Crystal & Space group & System & Functional & E$_{form}$ [eV] \\
\hline
Cu3 Ir1 S1 Sn2 & R$\bar{3}$m & neutral Vac$_\text{Cu}$, Cu-rich & ML-DFT (r2SCAN) & 0.05 \\
Al2 La3 Pt4 Zn6 & P$\bar{6}$m2 & neutral Vac$_\text{Pt}$, Pt-rich & ML-DFT (r2SCAN) & 2.32 \\
YTa5N6 & P-62m & neutral N vacancy, N-rich & ML-DFT (r2SCAN) & 3.45 \\
ordered MgTe$_{0.8}$S$_{0.2}$ & I$\bar{4}$ & neutral Vac$_\text{S}$, S-rich & ML-r2SCAN+rVV10 & 4.67 \\